Approximate values from a learned model (not simulated directly):

We ran ML-r2SCAN+rVV10 on tetragonal LiAl3As2S2 (P-4m2, tetragonal) and found that its density is 3.0 g/cm³. We ran ML-r2SCAN+rVV10 on TiCoZnSb2 (Aem2) and found that its density is 7.4 g/cm³. We ran ML-r2SCAN meta-GGA on cubic K2LaIO6 (Fm-3m, cubic) and found that its density is 4.8 g/cm³. We ran ML-r2SCAN+rVV10 on MnZr5ZnSb (Pmm2) and found that its density is 7.1 g/cm³.